Output of a DFT surrogate for materials that may not exist (not simulated directly).

Formula, Symmetry, Theory, r2SCAN-calculated gap in the absence of spin-orbit effects [eV]
SrYCuSb₄Te₄S₁₁, Cmcm, ML-r2SCAN, 0.65
RbBaCoH₆, F4̄3m, ML-r2SCAN, 2.36
Zn₄TeSe₃O₁₆, C2/c, ML-r2SCAN, 2.81
C₇H₅BrFNO₂, P1, ML-r2SCAN, 3.14
In₂MnI₈, F4̄3m, ML-r2SCAN, 2.04
K₂Ca₃AlNiP₅, Pc, ML-r2SCAN, 0.42
NbBi₈Pb₇O₂₄, P2₁2₁2, ML-r2SCAN, 0.42
K₆Li₄U₅Ag₂₀O₃₀, P3̄m1, ML-r2SCAN, 1.11
CsBa₂Ti₃NbO₁₁, P2, ML-r2SCAN, 2.38
C₁₃H₁₇FO₃Se, P2₁, ML-r2SCAN, 3.84
RhSbP, Pbca, ML-r2SCAN, 0.54
La3CBr6, Pbca, ML-r2SCAN, 1.60
Ca₃(BO₃)(OH)₃, Fmmm, ML-r2SCAN, 4.65
Cr₂Si₂B₁₈H₁₈O₅, P2₁, ML-r2SCAN, 1.47
Na₄BrIF₂, Pmmn, ML-r2SCAN, 4.53
C11H18O4, P21, ML-r2SCAN, 5.09
Y₇Sc₇Cu₂S₂₂, P422, ML-r2SCAN, 1.32
SrInTaO₅, C2/c, ML-r2SCAN, 3.36
RbRh(GeO₃)₂, Pmn2₁, ML-r2SCAN, 2.10
NaGaCl₃, P2₁/c, ML-r2SCAN, 4.53
NaCd₂IBr₄, C2/m, ML-r2SCAN, 2.79
Na3Tl3SnCl8, R-3m, ML-r2SCAN, 2.88
Rb₂O, Fm3̄m, ML-r2SCAN, 1.86
CsClF8, P4/nmm, ML-r2SCAN, 2.84